Estimated by a model fitted to DFT

Au atom at an interstitial site, q = +3 in ZrO2 (tetragonal) was studied in ML-r2SCAN, where its energy barrier for diffusion (excluding formation) equals 1.99 eV. N migration by the interstitial mechanism in SiC (space group F-43m) (3C, charge -1) was studied in surrogate r2SCAN, where its migration barrier equals 2.29 eV. Mobile interstitial Cu with charge +2 in HfZrO4 (space group Pc) (ordered ferroelectric) was studied in ML-HSE06, where its kinetic barrier to long-range diffusion equals 1.76 eV. A hydrogen atom at an interstitial site beside nitrogen at an aluminum site in wurtzite AlN was studied in ML-HSE06 (remark: shallow levels aren't counted), where its 0/-1 level, VBM-referenced equals 2.9 eV. Within ML-estimated r2SCAN, As_int^+1 in GeO2 (space group P3121) (α-quartz) is found to have a migration barrier of 0.92 eV. The 1NN complex of As substituting for C with an interstitial Cu atom in C (space group Fd-3m) was studied in ML-HSE06, where its binding energy (positive if they attract) (Fermi level at the conduction band's bottom) equals 1.89 eV. Within ML-HSE06, the Na-on-Ga substitution paired with one B atom in place of a host In atom at nearest-neighbour distance in crystalline InGaZnO4, with Ga and Zn ordered in rows (remark: shallow levels aren't counted) is found to have a 0/-1 level, VBM-referenced of 0.93 eV. Nb on interstitial sites with charge +1 in β-Ga2O3 was studied in surrogate r2SCAN, where its migration barrier equals 0.88 eV.